# ML estimates (not simulated directly)

ML-r2SCAN gives C3Be2 (P-3, #147) an ωp of 2.85 eV.
ML-r2SCAN gives W3Zn2Si4 (C2) an ωp of 2.86 eV.
ML-r2SCAN predicts that Ir6Fe3Zn7AlHf12 (P1, #1) has an ωp of 1.89 eV.
ML-r2SCAN gives BiAu2Pd4 (Cmmm, #65) an ωp of 4.82 eV.
ML-r2SCAN gives Ag4Mg3Ba (P4/mmm, #123) an ωp of 5.30 eV.
ML-r2SCAN predicts that BaRh3B2 (Pmma, #51) has an ωp of 3.44 eV.
ML-r2SCAN gives Zr2HfAg2 (I4/mmm, #139) an ωp of 3.73 eV.
ML-r2SCAN predicts that Fe5ZrSi3 (P63/m, #176) has an ωp of 2.26 eV.
ML-r2SCAN, from the Fermi surface gives TbScFe2Si4 (P21/m) a mean intraband plasma frequency of 2.30 eV.
ML-r2SCAN gives YAu4Zn3 (R-3m) an ωp of 6.15 eV.
ML-r2SCAN predicts that BiAl6P2Se3 (C2/m, #12) has an ωp of 2.85 eV.
ML-r2SCAN+rVV10 gives FeVTe3 (P21/m) an ωp of 1.13 eV.
ML-r2SCAN predicts that Zr4TiZn8TcAs8 (Pm) has an ωp of 1.92 eV.
ML-r2SCAN+rVV10 gives BiLa6S4 (F-43m, #216) an ωp of 1.83 eV.
ML-r2SCAN gives Y8Si6PtRh5 (P4/m) an ωp of 2.33 eV.
ML-r2SCAN gives Cu2TaSi2 (Pn-3, #201) an ωp of 3.60 eV.